Predictions of a model fitted to DFT for materials that may not exist (not first-principles results).

When Pm-3n Nb3Te(100) on Pnnm FeP2(101) is calculated with ML-r2SCAN+rVV10 with HSE06 band edges (remark: this method failed a lab check), the n-type SBH is 0.77 eV.
We ran ML-r2SCAN+rVV10 with HSE06 band edges on P6/mmm NdGa2(10-11) on F-43m TiCoSb(110) (remark: this method failed a lab check; 4f levels left out) and found that its n-type SBH is 0.59 eV.
We ran ML-r2SCAN+rVV10 with HSE06 band edges on a film of Cmcm TiSi2(010) on R-3m Cs2O(0001) (remark: this method failed a lab check) and found that its n-type SBH is 1.70 eV.
When a film of Fm-3m InTe(100) on P4/nmm Ba2OTe(001) is calculated with ML-r2SCAN+rVV10 with HSE06 band edges (remark: this method failed a lab check), the n-type SBH is 1.33 eV.
When a film of Pnnm PtGe2(110) on P312 SrGeTeO6(0001) is calculated with ML-r2SCAN+rVV10 with HSE06 band edges (remark: this method failed a lab check), the n-type SBH is 1.49 eV.
We ran ML-r2SCAN+rVV10 with HSE06 band edges on a film of P63/mmc Hf(0001) on P42/nmc Zn3P2(001) (remark: this method failed a lab check) and found that its n-type SBH is 0.78 eV.
We ran ML-r2SCAN+rVV10 with HSE06 band edges on a film of P-3m1 Sc2C(01-11) on Fm-3m Cs2GeF6(110), lattice match 2 (remark: this method failed a lab check) and found that its n-type SBH is 0.63 eV.
When a film of P6/mmm LaZn5(10-10) on Cmcm NaAlF4(010) is calculated with ML-r2SCAN+rVV10 with HSE06 band edges (remark: this method failed a lab check), the n-type SBH is 1.77 eV.
We ran ML-r2SCAN+rVV10 with HSE06 band edges on a film of Fm-3m Ag(111) on Pm-3m Ca3PN(110) (remark: this method failed a lab check) and found that its n-type SBH is 1.68 eV.
When a film of P4/mmm FeNi(100) on Cmcm Gd3NbO7(010) is calculated with ML-r2SCAN+rVV10 with HSE06 band edges (remark: this method failed a lab check; 4f levels left out), the n-type SBH is 1.42 eV.
When C2/m NbAs2(10-1) on R-3 CaSnO3(0001) is calculated with ML-r2SCAN+rVV10 with HSE06 band edges (remark: this method failed a lab check), the n-type SBH is 3.13 eV.
We ran ML-r2SCAN+rVV10 with HSE06 band edges on P63/mcm Ti5Si3(10-10) on I-42m Cu2ZnGeSe4(103) (remark: this method failed a lab check) and found that its n-type SBH is 0.22 eV.
When a film of C2/m CuAl(10-1) on R-3c AlF3(0001) is calculated with ML-r2SCAN+rVV10 with HSE06 band edges (remark: this method failed a lab check), the n-type SBH is 3.14 eV.
We ran ML-r2SCAN+rVV10 with HSE06 band edges on a film of Pm-3n Nb3Au(111) on Fm-3m BaO(100), lattice match 2 (remark: this method failed a lab check) and found that its n-type SBH is 0.21 eV.
We ran ML-r2SCAN+rVV10 with HSE06 band edges on a film of Fm-3m ZrN(100) on Pm-3m CsPbCl3(110) (remark: this method failed a lab check) and found that its n-type SBH is -0.17 eV.
When Fm-3m Au(110) on Pnma CaSnO3(010) is calculated with ML-r2SCAN+rVV10 with HSE06 band edges (remark: this method failed a lab check), the n-type SBH is 1.62 eV.